At the ML-DFT-r2SCAN level, Sr2CaCu2 (P4/mbm, No. 127) shows an absorptive part of the interband relative permittivity at 1.25 eV of 23.

According to ML-DFT-r2SCAN, As3SnP (Pm-3m, No. 221) has an absorptive part of the interband relative permittivity at 1.25 eV of 52.

At the ML-DFT-r2SCAN level, PtAl4Ge5 (P-3m1) shows an absorptive part of the interband relative permittivity at 1.25 eV of 13.

At the ML-DFT-r2SCAN level, Ti2Pd3 (C2/m, No. 12) shows an absorptive part of the interband relative permittivity at 1.25 eV of 27.

At the ML-DFT-r2SCAN level, ErMgSn (I4/mmm, No. 139) shows an absorptive part of the interband relative permittivity at 1.25 eV of 19.

At the ML-DFT-r2SCAN level, La2ZnSiSn (P-1) shows an absorptive part of the interband relative permittivity at 1.25 eV of 22.

According to ML-DFT-r2SCAN, Ca2CoRhO6 (P-1, No. 2) has an absorptive part of the interband relative permittivity at 1.25 eV of 5.0.

At the ML-DFT-r2SCAN level, Sr2Au3Cu4Tl (P-4m2, No. 115) shows an absorptive part of the interband relative permittivity at 1.25 eV of 25.

According to ML-DFT-r2SCAN, Sc9Ge11 (Pmmn, No. 59) has an absorptive part of the interband relative permittivity at 1.25 eV of 26.

According to ML-DFT-r2SCAN, CrMn2PtN (P4/mmm, No. 123) has an absorptive part of the interband relative permittivity at 1.25 eV of 22.

According to ML-DFT-r2SCAN, Ti18Zn7Cr (Cmcm, No. 63) has an absorptive part of the interband relative permittivity at 1.25 eV of 35.

At the ML-DFT-r2SCAN level, Y5Os2Al4 (Pbam) shows an absorptive part of the interband relative permittivity at 1.25 eV of 27.

According to ML-DFT-r2SCAN, Ba2SrCa3Cd6 (I4/mmm, No. 139) has an absorptive part of the interband relative permittivity at 1.25 eV of 11.

According to ML-DFT-r2SCAN, Zn8Ni2Pt (C2/m, No. 12) has an absorptive part of the interband relative permittivity at 1.25 eV of 21.

At the ML-r2SCAN+rVV10 level, NaZrPt5 (Cm) shows an absorptive part of the interband relative permittivity at 1.25 eV of 32.

At the ML-DFT-r2SCAN level, Ca2EuNb12P36 (I4_1/amd, No. 141) shows an absorptive part of the interband relative permittivity at 1.25 eV of 12.

At the ML-DFT-r2SCAN level, TeMo6P6W2Se3 (P3m1, No. 156) shows an absorptive part of the interband relative permittivity at 1.25 eV of 10.

According to ML-DFT-r2SCAN, Hf3PtRhMnAl3 (P-6, No. 174) has an absorptive part of the interband relative permittivity at 1.25 eV of 27.

According to ML-DFT-r2SCAN, In5Se (Cmmm, No. 65) has an absorptive part of the interband relative permittivity at 1.25 eV of 48.

According to ML-DFT-r2SCAN, CrCo2Pt5 (C2/m, No. 12) has an absorptive part of the interband relative permittivity at 1.25 eV of 50.

At the ML-DFT-r2SCAN level, MnPtGa2 (P4/mmm) shows an absorptive part of the interband relative permittivity at 1.25 eV of 18.

According to ML-DFT-r2SCAN, Y2Cu3Zn5 (P-4m2, No. 115) has an absorptive part of the interband relative permittivity at 1.25 eV of 23.

According to ML-DFT-r2SCAN, LaCu5Sb2 (Immm) has an absorptive part of the interband relative permittivity at 1.25 eV of 20.

According to ML-DFT-r2SCAN, Ba2Pd3NiAs4 (P-4m2, No. 115) has an absorptive part of the interband relative permittivity at 1.25 eV of 19.

At the ML-DFT-r2SCAN level, YCr2Si2 (I4/mmm, No. 139) shows an absorptive part of the interband relative permittivity at 1.25 eV of 16.

At the ML-DFT-r2SCAN level, ScVSiN (Pbcn, No. 60) shows an absorptive part of the interband relative permittivity at 1.25 eV of 26.

At the ML-DFT-r2SCAN level, Cu2AuZn3 (P4/mmm, No. 123) shows an absorptive part of the interband relative permittivity at 1.25 eV of 4.7.

According to ML-DFT-r2SCAN, CaCo4Ge6 (I-42m, No. 121) has an absorptive part of the interband relative permittivity at 1.25 eV of 10.

At the ML-DFT-r2SCAN level, V4SiN2 (Cmcm, No. 63) shows an absorptive part of the interband relative permittivity at 1.25 eV of 40.

At the ML-DFT-r2SCAN level, Ta4Ag (P4/nmm, No. 129) shows an absorptive part of the interband relative permittivity at 1.25 eV of 33.

According to ML-DFT-r2SCAN, Ru5IrAu6 (Immm, No. 71) has an absorptive part of the interband relative permittivity at 1.25 eV of 55.

According to ML-DFT-r2SCAN, Y2Pd4Ga3 (Cmce, No. 64) has an absorptive part of the interband relative permittivity at 1.25 eV of 29.